Task: estimate the ML-r2SCAN+rVV10 result for amorphous P11Se58S31 (remark: a learned potential made the glass).
Answer: Young's modulus 11 GPa

Task: estimate the ML-r2SCAN+rVV10 with HSE06 band edges result for the ZrSiS/monolayer MoTe2 contact (remark: this method failed a lab check).
Answer: n-SBH 1.1 eV